Learned estimates of DFT results for known or invented materials.

formula	symmetry	case	method	remark	result
Mg₂GaAsN₄	Pmn2₁, No. 31	C substitutional on N (C(N)), in the growth limit that most favours this defect	ML-r2SCAN with HSE06 band edges	further charges may be stable	defect formation energy with E_F halfway between the VBM and CBM 3.26 eV
BaCO₃	Pnma, No. 62	Cl substitutional on O (Cl(O)), in the growth limit that most favours this defect	ML-r2SCAN with HSE06 band edges	further charges may be stable	defect formation energy with E_F halfway between the VBM and CBM 2.94 eV
AgGaTeSe	Cc, No. 9	Pd substitutional on Ga (Pd(Ga)), in the growth limit that most favours this defect	ML-r2SCAN+rVV10 with HSE06 band edges	further charges may be stable	defect formation energy with E_F halfway between the VBM and CBM 1.71 eV
Ga₃NbO₇	Cmcm, No. 63	O vacancy defect (Vac(O))	an ML model of the study of a defect (r2SCAN, against HSE06's band edges)	further charges may be stable	defect formation energy at mid-gap under the most favorable growth conditions -0.88 eV
olivine-type Ca₂SiS₄	-	Sb substitutional on Si (Sb(Si)), in the growth limit that most favours this defect	ML-r2SCAN with HSE06 band edges	further charges may be stable	defect formation energy with E_F halfway between the VBM and CBM 1.12 eV
Ba₄In₂Te₂Se₅	P4/mbm, No. 127	Mo substitutional on In (Mo(In))	an ML model of the study of a defect (r2SCAN+rVV10, against HSE06's band edges)	further charges may be stable	defect formation energy at mid-gap under the most favorable growth conditions 1.57 eV
Mg₂VN₃	Cmc2₁, No. 36	Zr substitutional on Mg (Zr(Mg)), in the growth limit that most favours this defect	ML-r2SCAN with HSE06 band edges	further charges may be stable	defect formation energy with E_F halfway between the VBM and CBM 0.25 eV
orthorhombic Ca₂Ge	-	interstitial Zn atom (Znᵢ), in the growth limit that most favours this defect	ML-r2SCAN with HSE06 band edges	further charges may be stable	defect formation energy with E_F halfway between the VBM and CBM 1.66 eV